ML estimates for real and hypothetical materials:

formula & case & method & remark & acceptor level (0/-) above E$_{v}$ [eV] \\
\hline
niocalite (Ca$_{7}$FNbO$_{17}$Si$_{4}$) & substitutional Bi on the Si site (Bi$_{Si}$) & ML-DD-RSH-CAM & further charges may be stable & 4.66 \\